Estimates for ideal, clean interfaces

1. V(110) (Im-3m) deposited on ZrSi2(001) (Cmcm): ML-estimated r²SCAN+rVV10 W_sep 3.89 J/m²
2. Ag2GeS3(110) (Cmc21) deposited on SnO2(110) (P42/mnm): ML-estimated r²SCAN+rVV10 W_sep 1.02 J/m²